Estimates for ideal, clean interfaces

B2 YAg(111) on top of rhombohedral Y2C(0001) by ML-r2SCAN+rVV10 => interface separation energy 2.1 J/m^2
orthorhombic Ag2SiO3(010) on top of cubic SrTiO3(110) by ML-r2SCAN+rVV10 => interface separation energy 1 J/m^2
P63/mmc Ho(10-10) on Cmcm VB(010) by ML-r2SCAN+rVV10 => interface separation energy 3.9 J/m^2
cubic CoAl(110) on top of hexagonal CaIn2P2(0001) by ML-r2SCAN+rVV10 (remark: this method failed a lab check: work of separation) => interface separation energy 2.3 J/m^2
rhombohedral SrSn2As2(0001) on top of α-Al(111) by ML-r2SCAN+rVV10 => interface separation energy 0.7 J/m^2
cubic LaRu2(100) on top of orthorhombic Pd7Se4(100) by ML-r2SCAN+rVV10 => interface separation energy 3.3 J/m^2
monoclinic MoO2(10-1) on top of L10 NbIr(101) by ML-r2SCAN+rVV10 => interface separation energy 3.3 J/m^2
tetragonal Zr3GeO8(101) on top of monoclinic Lu2WO6(100) by ML-r2SCAN+rVV10 => interface separation energy 2.1 J/m^2